ML-r2SCAN+rVV10 with HSE06 band edges gives the NiB(111)/LaSF(001) interface (remark: this method failed a lab check) an n-SBH of -0.01 eV.

ML-r2SCAN+rVV10 with HSE06 band edges gives SnSe monolayer in contact with Sn(100) (remark: this method failed a lab check) an n-SBH of 0.72 eV.